Rough figures, taken from calculations and perturbed at random

crystal; space group; case; method; remark; result
InGaZnO4; P2/m; Al on Zn's site next to a vacancy of Zn, an ordered alloy; approximate HSE06 hybrid DFT; -; binding energy for Fermi level at the conduction band minimum (> 0 is attractive) 1.14 eV
monoclinic hafnium dioxide; P21/c; F at an interstitial site neighboring Ba at the Hf position (F_{i}–Ba_{Hf}); approximate HSE06 hybrid DFT; "Ba_Hf–F_i can rearrange into a lower defect; the host may rearrange around Ba_Hf(0); F_i can rearrange into a lower defect"; binding energy for Ba_{Hf}× + F_{i}′ ⇌ (Ba_{Hf}-F_{i})′ (> 0 is attractive) 2.38 eV
baddeleyite (zirconium oxide); -; O vacancy neighboring Sr at the Zr position (V_{O}–Sr_{Zr}); approximate HSE06 hybrid DFT; -; acceptor ionization energy (0/−) 3.93 eV
diamond-cubic germanium; -; H at an interstitial site neighboring a substitutional Sn dopant (H_{i}–Sn_{Ge}); approximate HSE06 hybrid DFT; -; binding energy for Fermi level at the conduction band minimum (> 0 is attractive) 0.17 eV
ordered Hf0.5Zr0.5O2; Pc; F at the O position neighboring C at the O position (F_{O}–C_{O}), ordered alloy phase; approximate HSE06 hybrid DFT; "the host may rearrange around C_O–F_O(+7); C_O–F_O(+7) may not be converged; the host may rearrange around C_O–F_O(+5)"; (7+/5+) transition level above the valence band 1.64 eV
bixbyite In2O3; Ia-3; Hf on In's site next to a vacancy of O; approximate HSE06 hybrid DFT; -; (2+/+) double donor level above the valence band 2.26 eV
zinc-blende SiGe; F-43m; Sn on Ge's site next to interstitial F, an ordered alloy; approximate HSE06 hybrid DFT; -; (+/−) transition level above the valence band 0.64 eV
β-trisilicon tetranitride; -; Mg at the Si position neighboring C at the N position (Mg_{Si}–C_{N}); approximate HSE06 hybrid DFT; C_N–Mg_Si can rearrange into a lower defect; binding energy for C_{N}′ + Mg_{Si}′′ ⇌ (C_{N}-Mg_{Si})′′′ (> 0 is attractive) -1.82 eV
4H-carborundum; P63mc; vanadium at the Si position neighboring Be at the Si position; approximate HSE06 hybrid DFT; -; (−/2−) double acceptor level above the valence band 2.53 eV
wurtzite gallium(III) nitride; -; F at an interstitial site neighboring the Ga vacancy (F_{i}–V_{Ga}); approximate HSE06 hybrid DFT; "v_Ga–F_i can rearrange into a lower defect; F_i can rearrange into a lower defect"; binding energy for V_{Ga}′ + F_{i}′ ⇌ (V_{Ga}-F_{i})′′ (> 0 is attractive) 2.01 eV
zinc-blende boron nitride; -; Sn_{i} migration, 2+ charge state; approximate HSE06 hybrid DFT; -; migration barrier for 3D diffusion 6.62 eV
sinoite (disilicon dinitride oxide); -; P at the Si position neighboring C at the N position (P_{Si}–C_{N}); approximate HSE06 hybrid DFT; -; binding energy for neutral defects (> 0 is attractive) 3.9 eV